Estimates, from a fitted model

Columns: ML-estimated atomic volume [Å³]; ML-estimated formation enthalpy [eV/atom]; ML-estimated Debye characteristic temperature [K]
TlV₂O₆ | 13.8, -2.0, 309
BPH₄NO₄Cl | 10.4, -1.6, 403
Na2SnSb2S6 | 25, -0.67, 214
TlKS₂ | 26, -0.77, 179
InK₃Si₃O₉ (Pmn2₁, orthorhombic) | 14.8, -2.7, 429
Na2Zn4Te6S2O23 | 14.2, -1.5, 294
Al₀.₉In₂As₀.₁ (I4/mcm, tetragonal) | 23, -0.02, 187
Pt₂Cs₃I₉ | 41, -0.9, 104